Estimated by a model fitted to DFT

Task: estimate the ML-predicted r2SCAN+rVV10 result for a PtP2 (110)/PtAs2 (110) stack.
Answer: separation work 3.8 J m⁻²

Q: What does ML-predicted r2SCAN+rVV10 give for a BaNbO3 (100)/PrPt2 (111) stack?
A: The separation work is 2.4 J m⁻².

Q: What does ML-predicted r2SCAN+rVV10 give for a VH2 (110)/Bi2Ir2O7 (110) stack?
A: The separation work is 3.3 J m⁻².

Task: estimate the ML-predicted r2SCAN+rVV10 result for a Pt2B (10-10)/NbB (010) stack.
Answer: separation work 4.8 J m⁻²

Q: What does ML-predicted r2SCAN+rVV10 give for Pm-3m ZrRh3(100) on I4/mmm TiH2(101)?
A: The separation work is 3.9 J m⁻².

Q: What does ML-predicted r2SCAN+rVV10 give for an Ag3Sn (100)/NiB (111) stack?
A: The separation work is 1.9 J m⁻².

Task: estimate the ML-predicted r2SCAN+rVV10 result for Fm-3m ScSe(100) on Fm-3m Li2O(111) (remark: this method failed a lab check: work of separation).
Answer: separation work 0.5 J m⁻²

Q: What does ML-predicted r2SCAN+rVV10 give for an In (110)/ZnF2 (110) stack (remark: this method failed a lab check: work of separation)?
A: The separation work is 0.5 J m⁻².

Task: estimate the ML-predicted r2SCAN+rVV10 result for a MnSb (10-10)/V3B2 (110) stack.
Answer: separation work 3.3 J m⁻²

Q: What does ML-predicted r2SCAN+rVV10 give for R-3m B6As(01-12) on Pm-3m KZnF3(110)?
A: The separation work is 1.6 J m⁻².

Task: estimate the ML-predicted r2SCAN+rVV10 result for a VIr3 (111)/TaNi2 (112) stack.
Answer: separation work 4.9 J m⁻²

Task: estimate the ML-predicted r2SCAN+rVV10 result for a MgRh2O4 (110)/AlSb (110) stack.
Answer: separation work 2.8 J m⁻²

Q: What does ML-predicted r2SCAN+rVV10 give for the fluorite-type CoSi2 (111)–Hf (0001) interface (remark: this method has passed no lab check, and failed one on pairs that react)?
A: The ideal work of separation (W_sep) is 4.2 J m⁻².

Task: estimate the ML-predicted r2SCAN+rVV10 result for a ZrRu (110)/LaMg (100) stack.
Answer: separation work 2.5 J m⁻²

Task: estimate the ML-predicted r2SCAN+rVV10 result for a WSi2 (001)/Hf (0001) stack.
Answer: separation work 4.5 J m⁻²

Q: What does ML-predicted r2SCAN+rVV10 give for a NdS2 (010)/RbAlF4 (001) stack?
A: The separation work is 0.3 J m⁻².

Task: estimate the ML-predicted r2SCAN+rVV10 result for Mg(0001) on Sr2TiO4(001) (K2NiF4 structure) (remark: this method failed a lab check: a work of adhesion's change between two substrates).
Answer: ideal work of separation (W_sep) 0.8 J m⁻²

Q: What does ML-predicted r2SCAN+rVV10 give for a Nb3B2 (100)/TaC (100) stack?
A: The separation work is 4.1 J m⁻².

Task: estimate the ML-predicted r2SCAN+rVV10 result for a tetragonal HfO2 (100)/GdVO4 (110) stack.
Answer: separation work 1.6 J m⁻²

Task: estimate the ML-predicted r2SCAN+rVV10 result for an YSe (100)/V (100) stack.
Answer: separation work 1.9 J m⁻²

Q: What does ML-predicted r2SCAN+rVV10 give for a Nb4O5 (100)/Ni (100) stack?
A: The separation work is 3.8 J m⁻².

Task: estimate the ML-predicted r2SCAN+rVV10 result for a Zn (0001)/Nb3Te (111) stack.
Answer: separation work 3.1 J m⁻²

Task: estimate the ML-predicted r2SCAN+rVV10 result for a VIr3 (100)/ScRh3 (100) stack.
Answer: separation work 7.2 J m⁻²

Q: What does ML-predicted r2SCAN+rVV10 give for an AlSb (111)A/SmSI (0001) stack?
A: The separation work is 0.3 J m⁻².

Task: estimate the ML-predicted r2SCAN+rVV10 result for an ErAs (100)/Zr2Ni (211) stack.
Answer: separation work 2.3 J m⁻²

Q: What does ML-predicted r2SCAN+rVV10 give for a NbIr3 (100)/SrNbO3 (101) stack?
A: The separation work is 4 J m⁻².

Task: estimate the ML-predicted r2SCAN+rVV10 result for a BaO2 (110)/cubic CdSe (111)A stack.
Answer: separation work 0.5 J m⁻²

Task: estimate the ML-predicted r2SCAN+rVV10 result for P213 PdGa(100) on P21/m Ta2Se3(10-1).
Answer: separation work 0.8 J m⁻²

Task: estimate the ML-predicted r2SCAN+rVV10 result for Fd-3m LaRh2(111) on Fm-3m Ar(111) (remark: this method failed a lab check: work of separation).
Answer: separation work 0.1 J m⁻²

Task: estimate the ML-predicted r2SCAN+rVV10 result for a RbTmO2 (0001)/CaPtF6 (01-12) stack.
Answer: separation work 0.9 J m⁻²

Q: What does ML-predicted r2SCAN+rVV10 give for an ErAs (100)/Rh2S3 (100) stack (remark: this method failed a lab check: work of separation)?
A: The separation work is 1.3 J m⁻².

Task: estimate the ML-predicted r2SCAN+rVV10 result for a Ca (100)/Pd (100) stack.
Answer: separation work 3.4 J m⁻²